Surrogate-model predictions

{"compound": "film of Hf2N2S(0001) (P-3m1) on In6WO12(12-3-1) (R-3)", "method": "ML-r²SCAN+rVV10", "work of separation [J/m²]": 2.48}
{"compound": "film of Hf2Ge(112) (I4/mcm) on Co2AlSi2(0001) (P-3m1)", "method": "ML-r²SCAN+rVV10", "work of separation [J/m²]": 3.25}
{"compound": "film of AuZn(100) (Pm-3m) on MnS(100) (Fm-3m)", "method": "ML-r²SCAN+rVV10", "remark": "this method failed a lab check: work of separation", "work of separation [J/m²]": 1.12}
{"compound": "Pm-3m TmAu(110) on Pnma GdScO3(001)", "method": "ML-r²SCAN+rVV10", "remark": "this method failed a lab check: work of separation", "work of separation [J/m²]": 1.77}